A fitted model's guesses for materials that may not exist:

* In(101) in contact with BaO(001): ML-r2SCAN+rVV10 with HSE06 band edges electron barrier 0.90 eV
* trigonal Mg3Zn2Ir4Rh6 [P-3m1]: ML-r2SCAN estimated band gap 0.00 eV
* cubic CaMgSe2 [Pa-3]: ML-r2SCANh estimated band gap 3.47 eV
* (1 1 1)-oriented tetragonal CaPtBi2 surface [P4/nmm]: ML-r2SCAN+rVV10 work function 3.97 eV
* amorphous SiO2/HfO2 with an oxide layer of 50% Mg and 50% Sm: ML-r2SCAN (remark: a learned potential made the glass; this method failed a lab check; the HfO2 is largely crystalline) threshold shift -0.430 V
* largely disordered Ba3Ti/a-ZrO2 gate stack: ML-r2SCAN (remark: a learned potential made the glass; this method failed a lab check) effective work function 3.50 eV
* (0001)-oriented rhombohedral Ir5Au2 surface [R-3m]: ML-RPBE adsorption energy of COOH by RPBE 0.12 eV
* crystalline HfScN2/a-Al2O3 gate stack: ML-r2SCAN (remark: a learned potential made the glass; this method failed a lab check) effective work function 3.46 eV
* (1 1 -1)-oriented monoclinic Ge12H12Br4Li2N6 surface [C2/c], from the bulk band edges: ML-HSE06 ionization energy 5.57 eV
* SrTiO3–SrSnO3 heterointerface grown on K0.5Na0.5TaO3(001): an ML model of a dielectric-dependent hybrid with spin–orbit coupling (remark: this method failed a lab check) hole barrier from the first layer into the second 1.04 eV
* melt-quenched amorphous InHfBMgOx (In:Hf:B:Mg = 68:16:10:6): ML-r2SCAN+rVV10 (remark: a learned potential made the glass) density 6.86 g/cm³
* cubic Ca2Mg2OF6 [Fd-3m]: ML-r2SCAN electronic permittivity 2.20
* tetragonal Mg2AgGa2 [P4/mbm]: ML-r2SCAN shear modulus 28.5 GPa
* hexagonal TiNiPd2 [P63/mmc]: ML-r2SCAN shear modulus 86 GPa
* In2Ti4O9 [P-1]: ML-r2SCAN static permittivity 37.6
* two-layer Ta2PtS6: ML-r2SCAN+rVV10 (remark: this method failed a lab check) work of separation 0.342 J/m²
* SrPd5(10-10) [P6/mmm] deposited on InGaN2(100) [Pmc21] [wurtzite (11-20)]: ML-r2SCAN+rVV10 with HSE06 band edges (remark: this method failed a lab check) electron barrier 0.43 eV
* Er2MgSe4 [Fd-3m], Pt on Er's site: ML-HSE06 (remark: further charges may be stable; 4f levels left out) transition level above valence band (0/-1) 1.15 eV
* (2 1 1)-oriented cubic potassium silicide surface [P-43n], from the bulk band edges: ML-r2SCAN ionization energy 2.60 eV
* CaErCuTe2S [Cmcm]: ML-r2SCAN (remark: without LO-TO splitting) top optical phonon 268 cm-1
* Sc3Nb7W2N12 [C2/m]: ML-r2SCAN shear modulus 183 GPa
* monoclinic Y3Ir2Ge4 [C2/m]: ML-r2SCAN bulk modulus 112 GPa
* (3 0 -2)-oriented monoclinic Ba3C4N2 surface [P21/c]: ML-r2SCAN ionization energy 2.99 eV
* Rb3Ce(PO4)2 [P-3m1]: ML-r2SCAN+U energy of formation -2.86 eV/atom